Task: estimate the ML-r2SCAN with HSE06 band edges result for fluorine-site oxygen in barium hexafluorostannate (BaSnF6) [R-3, #148] (remark: further charges may be stable).
Answer: transition level above valence band (0/-1) 4.5 eV

Task: estimate the ML-r2SCAN with HSE06 band edges result for O on P's site in Ga4AsP3 [P-43m] (remark: further charges may be stable).
Answer: transition level above valence band (0/-1) 1.3 eV

Q: What does ML-r2SCAN+rVV10 with HSE06 band edges give for Zn on Ge's site in TlGeS2 [Pnma] (remark: further charges may be stable)?
A: The transition level above valence band (0/-1) is 1.1 eV.

Task: estimate the ML-HSE06 result for a nitrogen-on-selenium antisite in Li8N2Se [I41md, #109] (remark: further charges may be stable).
Answer: transition level above valence band (0/-1) 0.8 eV

Q: What does ML-r2SCAN with HSE06 band edges give for oxygen-site nitrogen in yttrium aluminium garnet (Y3Al5O12) [Ia-3d, #230] (remark: further charges may be stable)?
A: The transition level above valence band (0/-1) is 2.8 eV.

Q: What does ML-r2SCAN+rVV10 with HSE06 band edges give for phosphorus-site germanium in RhP10 [P-1, #2] (remark: further charges may be stable)?
A: The transition level above valence band (0/-1) is 0.3 eV.

Task: estimate the ML-DD-RSH-CAM result for a cadmium-on-tellurium antisite in MgCd7Te8 [F-43m, #216] (remark: further charges may be stable).
Answer: transition level above valence band (0/-1) 2.0 eV

Q: What does ML-r2SCAN with HSE06 band edges give for Cl on S's site in AgCuAl2S4 [I-42m] (remark: further charges may be stable)?
A: The transition level above valence band (0/-1) is 2.2 eV.

Q: What does ML-HSE06 give for Cl on S's site in Cu6As4S9 [P1] (remark: further charges may be stable)?
A: The transition level above valence band (0/-1) is 0.4 eV.

Q: What does ML-HSE06 give for germanium-site boron in BeGe2P2 [I-4m2, #119] (remark: further charges may be stable)?
A: The transition level above valence band (0/-1) is 0.0 eV.

Q: What does ML-HSE06 give for C on Se's site in AgMg2AlSe4 [I-42m] (remark: further charges may be stable)?
A: The transition level above valence band (0/-1) is 1.1 eV.

Task: estimate the ML-HSE06 result for boron-site beryllium in Zn8B5N10I [Imma, #74] (remark: further charges may be stable).
Answer: transition level above valence band (0/-1) 0.7 eV